Estimates, from a fitted model

Columns: ML-estimated ε_0; ML-estimated bulk modulus K [gigapascals]; ML-estimated shear modulus [GPa]; ML-estimated high-frequency dielectric constant; ML-estimated forbidden gap [eV]
CuLiNbO4 17 110 56 4.73 2.48
Bi0.75Dy0.25Br3 11 15 7.2 4.82 2.60
FeO3Zr 20 160 66 4.65 2.08
Cr2S6Mo 14 47 36 12.1 1.24
As7KO24Sr6 9 70 34 2.83 4.87
O9Sb2Sr3Zn 17 140 52 3.70 4.16
BaO9Ti3Zr 41 130 65 4.70 3.38
Dy2PdSe5Sr 18 63 29 8.0 1.15